Machine-learning estimates for known or invented materials (not calculations)

Formula	Space group	Case	Theory	Result
BiCsIn	P4/nmm	-	ML-r2SCAN+rVV10	reflectance at 450 nm 44.1 %
O₆Sc₂W	P321	interstitial boron	ML-r2SCAN, against HSE06's band edges	deepest defect level measured from the nearest band edge 1.02 eV